# ML estimates for known or invented materials

Task: estimate the ML-r2SCAN+rVV10 result for La(001) on MgF2(110) (rutile structure) (remark: this method failed a lab check).
Answer: work of separation 0.83 J/m²

Q: What does ML-r2SCAN+rVV10 give for Mo (110) on a Pt₂Si (100) (ThH2 type) substrate (remark: this method failed a lab check)?
A: The work of separation is 4.23 J/m².

Task: estimate the ML-r2SCAN+rVV10 result for Ir (001) on a GaN (11−20) (wurtzite type) substrate (remark: this method failed a lab check).
Answer: work of separation 2.86 J/m²

Q: What does ML-r2SCAN+rVV10 give for Co (0001) on a SrF₂ (111) (fluorite type) substrate (remark: this method failed a lab check)?
A: The work of separation is 0.50 J/m².

Q: What does ML-r2SCAN+rVV10 give for Sb (0001) on a CaMoO₄ (001) (scheelite type) substrate (remark: this method failed a lab check)?
A: The work of separation is 0.27 J/m².

Task: estimate the ML-r2SCAN+rVV10 result for Li(110) on MgB2(10−11) (aluminium diboride structure) (remark: this method failed a lab check).
Answer: work of separation 1.77 J/m²

Task: estimate the ML-r2SCAN+rVV10 result for Cd (0001) on a Ti-terminated Ti₂SnC (0001) (211 MAX type) substrate (remark: this method failed a lab check).
Answer: work of separation 2.96 J/m²

Task: estimate the ML-r2SCAN+rVV10 result for Rh (111) on a Ni₂Si (101) (Co2Si type) substrate (remark: this method failed a lab check).
Answer: work of separation 4.51 J/m²